Surrogate-model predictions for real and hypothetical materials:

When Cs₂NpIr₃O₁₂ in R3̄m is calculated with ML-r2SCAN, the resistivity times mean free path along best axis is 35.3 ×10⁻¹⁶ Ω m².